hexagonal Ho1 Os2 Rh1 Sc3 Sn9 V6 (space group P$\bar{6}$2m) by ML-r2SCAN => reflectivity at the dip 46.4 %
trigonal Cd3 Cu2 Pd1 (space group P3m1) by ML-r2SCAN => reflectivity at the dip 49.8 %
tetragonal Ba1 Cu4 Ga4 (space group I4/m) by ML-r2SCAN => reflectivity at the dip 58.5 %
orthorhombic Co5 Ga1 Tc6 (space group Pmma) by ML-r2SCAN => reflectivity at the dip 62.9 %
Ge5AsTe4 (space group I4/mmm) by ML-r²SCAN+rVV10 => reflectivity at the dip 74.0 %
hexagonal Mg2 Pd3 Sc3 Si1 (space group P$\bar{6}$2m) by ML-r2SCAN => reflectivity at the dip 41.8 %
rhombohedral Ge3 Si4 Sn1 Y4 Zn8 (space group R3m) by ML-r2SCAN => reflectivity at the dip 52.7 %
NiBi3 (space group P63/mmc) by ML-r2SCAN => reflectivity at the dip 59.9 %
monoclinic Al3 Au2 Ca2 Mg1 Ni1 (space group Pm) by ML-r2SCAN => reflectivity at the dip 51.2 %
Ge2RhIr (space group P4/mmm) by ML-r2SCAN => reflectivity at the dip 47.4 %
NbRh8 (space group I4/mmm) by ML-r2SCAN => reflectivity at the dip 67.6 %
hexagonal Cu1 La1 Ti1 (space group P$\bar{6}$m2) by ML-r2SCAN => reflectivity at the dip 55.7 %
orthorhombic Ca1 Ge2 Mg1 (space group Pnma) by ML-r2SCAN => reflectivity at the dip 40.7 %
MgHf2Zn6 (space group P6/mmm) by ML-r2SCAN => reflectivity at the dip 46.9 %
tetragonal Mg2 Sc1 Ta1 (space group P4/mmm) by ML-r2SCAN => reflectivity at the dip 53.5 %
tetragonal Ag1 Sn1 Zn6 (space group P4/mmm) by ML-r2SCAN => reflectivity at the dip 75.6 %
orthorhombic Au2 O3 Sb1 (space group Cmcm) by ML-r2SCAN => reflectivity at the dip 17.8 %
SrCuAuSc2 (space group I-4m2) by ML-r2SCAN => reflectivity at the dip 40.3 %
Mn8In (space group I4/mmm) by ML-r2SCAN => reflectivity at the dip 41.2 %
NiSeS (space group Pmn21) by ML-r2SCAN => reflectivity at the dip 36.8 %
tetragonal Ca1 Ir2 Sn2 (space group P4/nmm) by ML-r2SCAN => reflectivity at the dip 46.2 %
orthorhombic Ca3 Mg2 Zn9 (space group Immm) by ML-r2SCAN => reflectivity at the dip 63.9 %
hexagonal La2 Rh6 Zn3 (space group P$\bar{6}$2m) by ML-r2SCAN => reflectivity at the dip 54.9 %
monoclinic Cu2 Fe1 Ni1 S4 (space group C2/m) by ML-r2SCAN => reflectivity at the dip 36.3 %
Sc2CN (space group R-3m) by ML-r2SCAN => reflectivity at the dip 24.0 %
monoclinic Ca2 O9 Sc5 (space group C2/m) by ML-r2SCAN => reflectivity at the dip 4.0 %
tetragonal Ba3 La1 Pt8 (space group P$\bar{4}$m2) by ML-r2SCAN => reflectivity at the dip 40.3 %
Fe2Te3S (space group Pm) by ML-r2SCAN => reflectivity at the dip 42.7 %
tetragonal Ag3 Ba1 Y2 (space group P4/mmm) by ML-r2SCAN => reflectivity at the dip 34.0 %
BaMg2 (space group Fm-3m) by ML-r2SCAN => reflectivity at the dip 50.5 %
Tm2MgAl3Co2 (space group Cmcm) by ML-r2SCAN => reflectivity at the dip 48.4 %
trigonal P2 Y3 (space group P$\bar{3}$m1) by ML-r²SCAN+rVV10 => reflectivity at the dip 23.9 %